Estimates, from a fitted model

Columns: ML-estimated modulus of rigidity [gigapascals]; ML-estimated thermal conductivity λ [W/(m K)]; ML-estimated highest phonon frequency [cm⁻¹]
RbCaCoO3, 28.2 2.36 669
Zn3Al2(SiO4)3, 88 3.86 1014
LuMoO4Cl, 26.6 2.86 902
Ni2Pt, 82 92 263
Gd2SnTe4, 23.6 0.75 146
Mg3Sb1.4925Bi0.4975Te0.0095O0.0005, 14.8 1.24 254
BaMgEr, 11.9 6.4 171
Ba0.92Ni4Sb7.7Sn4.3, 43.3 14.6 211